Machine-learning estimates, not calculations

{"formula": "Pm-3m ScRh3(100) on Pnma GeSe(100)", "xc": "ML-r2SCAN+rVV10", "remark": "this method failed a lab check: work of separation", "work per unit area to separate the interface into two free surfaces [J/m2]": 2.4}
{"formula": "cubic holmium monotelluride (100) on a rhombohedral Ba2PCl(10-14) substrate", "xc": "ML-r2SCAN+rVV10", "remark": "this method failed a lab check: work of separation", "work per unit area to separate the interface into two free surfaces [J/m2]": 0.7}
{"formula": "cubic NiMnSb(110) on a silica(100) (P4_12_12) substrate", "xc": "ML-r2SCAN+rVV10", "remark": "this method failed a lab check: work of separation", "work per unit area to separate the interface into two free surfaces [J/m2]": 2}
{"formula": "cubic yttrium hexaboride (111) on a trigonal zirconium diselenide (0001) substrate", "xc": "ML-r2SCAN+rVV10", "remark": "this method failed a lab check: work of separation", "work per unit area to separate the interface into two free surfaces [J/m2]": 0.5}